cubic strontium titanium oxide Sr2TiO4 (#227) | ML-r2SCAN meta-GGA | conduction-band effective mass: 1.32 m_0
CaGe3Se4 (Pm), Li on Ge's site | ML-r²SCAN+rVV10 with HSE06 band edges (remark: further charges may be stable) | E(-/0) - E_VBM: 0.00 eV
Ba2CuTiS5 (Cmc21) | ML-HSE06 hybrid DFT | predicted energy gap: 0.00 eV
monoclinic Cu2GeO4 (#5), (100) slab | ML-r2SCAN meta-GGA | adsorption energy E_ads of S at the r2SCAN level: 0.48 eV
cubic ordered CdTe0.25Se0.75 (#215), Se self-interstitial (Se_{i}) | ML-HSE06 hybrid DFT (remark: further charges may be stable) | E(0/+) - E_VBM: 0.25 eV
Ti3Au on Ge(001) | ML-r²SCAN with HSE06 band edges (remark: this method failed a lab check) | barrier height ΦBn: 0.45 eV
rhombohedral chromium ruthenium fluoride CrRuF6 (#148) | ML-r²SCAN+U+rVV10 | formation energy from the elements: -2.41 eV/atom
glassy antimony-tellurium-sulfur (42 at.% Sb, 20 at.% Te and 38 at.% S) | ML-r2SCAN meta-GGA (remark: a learned potential made the glass) | static relative permittivity εr: 32.6
orthorhombic potassium lanthanum cobalt arsenide K3LaCo2As6 (#72) | ML-HSE06 hybrid DFT | predicted energy gap: 0.08 eV
stack of two PbAs2Te4 monolayers | ML-r²SCAN+rVV10 (remark: this method failed a lab check) | W_sep: 0.342 J/m^2
Pd(001)/YTaO4(−111) interface | ML-r²SCAN+rVV10 with HSE06 band edges | barrier height ΦBn: 2.40 eV
tetragonal strontium tantalum germanide SrTa2Ge2 (#139) | ML-r2SCAN meta-GGA | formation energy from the elements: -0.38 eV/atom
orthorhombic PdSe8Cl2 (#61) | ML-r²SCAN+rVV10 | predicted energy gap: 1.27 eV
DyZr3N2 (C2/m) | ML-r2SCAN meta-GGA | unscreened plasma frequency: 2.54 eV
amorphous Ga29Se33S38 | ML-r²SCAN with HSE06's shift (remark: a learned potential made the glass; this method failed a lab check) | predicted optical gap E_opt from Tauc extrapolation: 1.72 eV
monoclinic Hf(CO3)2 (#14) | ML-HSE06 hybrid DFT | predicted energy gap: 5.55 eV
monoclinic AgGa3Al2 intermetallic (#12), neutral Al-site vacancy (V_{Al}), Al-rich | ML-r2SCAN meta-GGA | E_f: 0.29 eV
glassy Al32.5Ga9.2O50.2N8.2 | ML-r2SCAN meta-GGA (remark: a learned potential made the glass) | predicted bandgap with tail states: 3.11 eV
tetragonal CaIn5Pb2 intermetallic (#123), calcium–lead anti-site defect pair, charge: 0 | ML-r2SCAN meta-GGA | antisite pair formation energy (nearby sites): 0.24 eV
In0.1875Ga0.8125Sb/In0.3125Al0.6875As0.125Sb0.875 heterojunction on Al0.5625Ga0.4375Sb(110) | ML-HSE06 + spin-orbit coupling (remark: this method failed a lab check) | hole barrier from the first layer into the second layer: 0.34 eV
tetragonal barium manganese germanide BaMn2Ge2 (#139), germanium–manganese anti-site defect pair, charge: 0 | ML-r2SCAN meta-GGA | antisite pair formation energy (nearby sites): 2.70 eV
glassy Al-Zn-O (cation ratio Al:Zn = 54:46) | ML-r2SCAN meta-GGA (remark: a learned potential made the glass) | static relative permittivity εr: 9.9
ZnGeAs2 (I-42d), Cu on Zn's site, in the growth that favours it most | ML-r²SCAN with HSE06 band edges (remark: further charges may be stable) | formation energy with the Fermi level at midgap: 0.13 eV
glassy gallium-germanium-tellurium-sulfur (8 at.% Ga, 10 at.% Ge, 7 at.% Te and 75 at.% S) | ML-HSE06 hybrid DFT (remark: a learned potential made the glass) | predicted Eg excluding tail states: 2.29 eV